Hf4Co3B3 (P-1), (001) facet; ML-r²SCAN; surface energy σ 2.57 J/m^2
K2NaInF6 (Fm-3m), (210) facet; ML-r²SCAN; surface energy σ 0.54 J/m^2
Zn6Cr2As7P (Pm); ML-HSE06; estimated electronic band gap 0.00 eV
AgBSe2 (I-42d); ML-r²SCAN; ε(0) 10.1
RuP2 (Pnnm); ML-r²SCAN; direction-averaged coefficient of linear thermal expansion (CLTE) at room temperature 5.5 ×10⁻⁶ K⁻¹
YP5O14 (Pnma), (210) facet, from the bulk band edges; ML-r²SCAN; ionization potential 8.97 eV
amorphous La0.86Zr0.14O1.57; ML-r2SCAN+rVV10 (remark: a learned potential made the glass); E 83 GPa
CsK3Mg4F12 (Cm); ML-r2SCAN+rVV10; ΔEf -3.60 eV/atom
AuAs2Te (Amm2); ML-r²SCAN; estimated electronic band gap 0.00 eV
C7H13IO5 (C2); ML-HSE06; estimated electronic band gap 5.08 eV
SrTeO4 (Cmcm), Sr-site vacancy (V(Sr)); ML-HSE06 (remark: further charges may be stable); acceptor ionization energy (0/-1) 1.17 eV
CdSnGeSb2 (Imma), (101) facet; ML-r2SCAN+rVV10; work function 4.44 eV
IrTe2/N-terminated diamond (100); ML-r2SCAN with HSE06 band edges (remark: this method failed a lab check); Schottky barrier height for electrons 3.33 eV
Mo3Te4Se2 (P3m1); ML-r²SCAN; ε(0) 15.0
WSi2 (110)/monolayer SnSe2; ML-r2SCAN+rVV10 with HSE06 band edges (remark: this method failed a lab check); Schottky barrier height for electrons 0.11 eV
Pmmn Cu3Al (001) on top of Pca21 ZrO2 (100); ML-r2SCAN+rVV10 (remark: this method failed a lab check); interfacial work of separation 1.23 J/m^2
(PH4)2Hf3O8 (P4bm); ML-r2SCAN+U+rVV10; effective mass of holes 2.46 m₀
Cu2HgSnS4 (I-42m), Mg-on-Cu substitution (Mg(Cu)); ML-r2SCAN with HSE06 band edges (remark: further charges may be stable); (+1/0) level relative to the valence band maximum 0.69 eV
W (100)/monolayer PdSe2; ML-r2SCAN+rVV10; unrelaxed W_sep 5.86 J/m^2
amorphous Ge24S25Si30Te21; ML-r2SCAN+D3 (remark: a learned potential made the glass); energy of formation per atom -0.10 eV/atom
ZnPtS2 (P42/mmc); ML-r²SCAN; r2SCAN-calculated ε_inf 8.00
In0.4375Al0.5Ga0.0625Sb/Al0.9375Ga0.0625P on InP(001); ML-HSE06+SOC (remark: this method failed a lab check); valence band lineup (In0.4375Al0.5Ga0.0625Sb measured from Al0.9375Ga0.0625P) 1.33 eV
HgV3O4F4 (Pm); ML-r2SCAN+U; effective mass of holes 5.8 m₀
Pm-3m PrHg (100) on top of P63mc InN (10-10); ML-r2SCAN+rVV10 (remark: this method failed a lab check); interfacial work of separation 2.75 J/m^2
Co12Bi6IrRu6Rh2 (P6/mmm); ML-r²SCAN; shear modulus G 43.4 GPa
amorphous Mg0.68Al0.32O1.16; ML-HSE06 (remark: a learned potential made the glass); estimated bandgap energy with band tails included 4.52 eV
HfO2 covered by TiHf; ML-r²SCAN (remark: a learned potential made the glass; this method failed a lab check); Φm,eff 3.55 eV
Ge64O (P-43m), neutral O vacancy, O-rich; ML-r²SCAN; defect formation energy 2.84 eV
SrLa2ZrCo6 (I4/mmm), neutral La-site vacancy (V(La)), La-rich growth conditions; ML-r²SCAN; defect formation energy 2.56 eV
K5In2Ga3Se9 (C2); ML-r²SCAN; r2SCAN-calculated ε_inf 4.96
BaGe/GaAs (100); ML-r2SCAN with HSE06 band edges (remark: this method failed a lab check); Schottky barrier height for electrons 0.47 eV
amorphous Al0.45Y0.3Bi0.25O1.5; ML-r²SCAN (remark: a learned potential made the glass); dielectric constant κ (static) 15.9